A fitted model's guesses for real and hypothetical materials (not first-principles results)

ML-r²SCAN predicts that Pt7La (Fm-3m) has a plasma frequency of 4.83 eV.
ML-r²SCAN predicts that K3Cd4Cl12 (Im-3m) has a plasma frequency of 1.58 eV.
ML-r²SCAN gives ordered Sr$_{0.5}$Ca$_{0.5}$Mg$_{0.5}$Zn$_{0.5}$ (Cmcm) a plasma frequency of 3.88 eV.
ML-r²SCAN predicts that Ta$_2$CN (R-3m) has a plasma frequency of 8.25 eV.
ML-r²SCAN gives RuOs (R-3m) a plasma frequency of 8.72 eV.
ML-r²SCAN gives Zn$_3$Si$_4$Ni$_3$ (Cmcm) a plasma frequency of 4.61 eV.
ML-r²SCAN gives BaHfPtNi (F-43m) a plasma frequency of 4.02 eV.
ML-r²SCAN gives Ta$_2$Nb$_8$Rh (C2/m) a plasma frequency of 4.99 eV.